# Predictions of a model fitted to DFT for possibly hypothetical materials

When a-ZrO2 covered by crystalline NiTa is calculated with ML-r2SCAN (remark: a learned potential made the glass; this method failed a lab check), the gate electrode EWF is 3.85 eV.
When W3Au on amorphous SiO2 is calculated with ML-r2SCAN (remark: a learned potential made the glass; this method failed a lab check), the gate electrode EWF is 4.35 eV.
When a-HfO2 covered by Mo3Co is calculated with ML-r2SCAN (remark: a learned potential made the glass; this method failed a lab check), the gate electrode EWF is 3.92 eV.
When a-Al2O3 covered by crystalline W3CuN4 is calculated with ML-r2SCAN (remark: a learned potential made the glass; this method failed a lab check), the gate electrode EWF is 4.85 eV.
We ran ML-r2SCAN on a-Al2O3 covered by Ba3Zr (remark: a learned potential made the glass; this method failed a lab check) and found that its gate electrode EWF is 3.27 eV.
When a-Al2O3 covered by CdGa, with 7 O/nm² at the interface is calculated with ML-r2SCAN (remark: a learned potential made the glass; this method failed a lab check), the gate electrode EWF is 4.95 eV.
When CdAg on amorphous ZrO2 is calculated with ML-r2SCAN (remark: a learned potential made the glass; this method failed a lab check), the gate electrode EWF is 3.93 eV.
When a-Al2O3 covered by largely disordered AuTi, with 2 O/nm² at the interface is calculated with ML-r2SCAN (remark: a learned potential made the glass; this method failed a lab check), the gate electrode EWF is 4.11 eV.
When a-HfSiO4 covered by Ta3Os is calculated with ML-r2SCAN (remark: a learned potential made the glass; this method failed a lab check), the gate electrode EWF is 4.13 eV.
We ran ML-r2SCAN on a-HfO2 covered by Ba3Ir, with 7 O/nm² at the interface (remark: a learned potential made the glass; this method failed a lab check) and found that its gate electrode EWF is 3.43 eV.
We ran ML-r2SCAN on a-Al2O3 covered by largely disordered Cd3Ca, with 4.5 O/nm² at the interface (remark: a learned potential made the glass; this method failed a lab check) and found that its gate electrode EWF is 4.12 eV.
We ran ML-r2SCAN on Mo3V on amorphous SiO2 (remark: a learned potential made the glass; this method failed a lab check) and found that its gate electrode EWF is 3.99 eV.
When a-HfO2 covered by Sr3Cr is calculated with ML-r2SCAN (remark: a learned potential made the glass; this method failed a lab check), the gate electrode EWF is 3.26 eV.
We ran ML-r2SCAN on crystalline HfAlN2 on amorphous HfO2 with 4.5 O/nm² between them (remark: a learned potential made the glass; this method failed a lab check) and found that its gate electrode EWF is 3.61 eV.
We ran ML-r2SCAN on a-Al2O3 covered by HfNb (remark: a learned potential made the glass; this method failed a lab check) and found that its gate electrode EWF is 3.71 eV.
When a-HfO2 covered by Cr3Bi is calculated with ML-r2SCAN (remark: a learned potential made the glass; this method failed a lab check), the gate electrode EWF is 4.10 eV.